Properties predicted by machine learning for real and hypothetical materials:

[ML-GGA-PBEsol] Co2FeAl intermetallic (P4/mmm): ρ(300 K) = 7.2 μΩ-cm
[ML-PBEsol with spin–orbit coupling] CaPtFe2 (Cmcm): ρ(300 K) = 30.1 μΩ-cm
[ML-GGA-PBEsol] PaS2In (Fm-3m): ρ(300 K) = 84 μΩ-cm
[ML-r2SCAN meta-GGA] Sm2Pd2Sn intermetallic (P4/mbm): ρ(300 K) = 35.4 μΩ-cm
[ML-r2SCAN meta-GGA] Pt2Mg3 (P-3m1): ρ(300 K) = 7.8 μΩ-cm
[ML-GGA-PBEsol] SrCoN3 (strontium cobalt nitride) (Pm-3m): ρ(300 K) = 37.7 μΩ-cm
[ML-PBEsol with spin–orbit coupling] Y4Si3 (yttrium silicide) (P6/mmm): ρ(300 K) = 75 μΩ-cm
[ML-r2SCAN meta-GGA] Y3Ni3H6Au (Pm-3m): ρ(300 K) = 16.5 μΩ-cm
[ML-r2SCAN meta-GGA] YNb18In6GaO15 (P-3m1): ρ(300 K) = 97 μΩ-cm
[ML-r2SCAN meta-GGA] Zn4B2P2Pd11 (Pa-3): ρ(300 K) = 53 μΩ-cm
[ML-r2SCAN meta-GGA] Ir6Sn5Ti intermetallic (P-62m): ρ(300 K) = 18.1 μΩ-cm
[ML-GGA-PBEsol] Y2Zr5Ir6Rh intermetallic (Pmm2): ρ(300 K) = 32.3 μΩ-cm
[ML-r2SCAN meta-GGA] Mg3Pt5B (magnesium platinum boride) (P-62m): ρ(300 K) = 12.1 μΩ-cm
[ML-GGA-PBEsol] NiCuSb (F-43m): ρ(300 K) = 6.1 μΩ-cm
[ML-r2SCAN meta-GGA] Zr2Ti2HgAu2N2 (C2/m): ρ(300 K) = 43.2 μΩ-cm
[ML-r2SCAN meta-GGA] ZrZn11 (I41/amd): ρ(300 K) = 21.1 μΩ-cm
[ML-r2SCAN meta-GGA] CaMg13 intermetallic (Fm-3c): ρ(300 K) = 16.9 μΩ-cm
[ML-r2SCAN meta-GGA] Al2Re2W5C8 (aluminum rhenium tungsten carbide) (P-1): ρ(300 K) = 50 μΩ-cm
[ML-r2SCAN meta-GGA] Ca3Co13B2 (calcium cobalt boride) (P6/mmm): ρ(300 K) = 33.7 μΩ-cm
[ML-r2SCAN meta-GGA] YFe (Pm-3m): ρ(300 K) = 39.6 μΩ-cm
[ML-GGA-PBEsol] Ag6Zn5In (Cmc21): ρ(300 K) = 7.6 μΩ-cm
[ML-PBEsol with spin–orbit coupling] Nd2Tl intermetallic (P63/mmc): ρ(300 K) = 126 μΩ-cm
[ML-r2SCAN meta-GGA] Ca5Lu3Co3Si6Pt6 (Cm): ρ(300 K) = 51 μΩ-cm
[ML-r2SCAN meta-GGA] Mg3Te4 (magnesium telluride) (R-3m): ρ(300 K) = 63 μΩ-cm
[ML-PBEsol with spin–orbit coupling] Ti3Ga (Cmcm): ρ(300 K) = 97 μΩ-cm
[ML-r2SCAN meta-GGA] ZrSc3Ti2GeS3 (Immm): ρ(300 K) = 56 μΩ-cm
[ML-r2SCAN meta-GGA] Ir2S (iridium sulfide) (P63/mmc): ρ(300 K) = 15.9 μΩ-cm
[ML-r2SCAN meta-GGA] YNi9GeAu2 (C2/m): ρ(300 K) = 18.4 μΩ-cm
[ML-PBEsol with spin–orbit coupling] HfCuAg3Pd3Pt (P-62m): ρ(300 K) = 10.9 μΩ-cm
[ML-r2SCAN meta-GGA] Y3NaO2 (yttrium sodium oxide) (P63/mmc): ρ(300 K) = 70 μΩ-cm
[ML-PBEsol with spin–orbit coupling] Hf10Ti5Sb3 (hafnium titanium antimonide) (P-3c1): ρ(300 K) = 201 μΩ-cm
[ML-PBEsol with spin–orbit coupling] Hf2Ti3Al4Ni18As4 (R-3m): ρ(300 K) = 79 μΩ-cm